Compound, Space group, Functional, Plasma frequency [eV]
Al2Hf3Se6, C2/m, ML-r²SCAN, 3.16
Ti5In2Ni2Bi4, #139, ML-r²SCAN, 2.10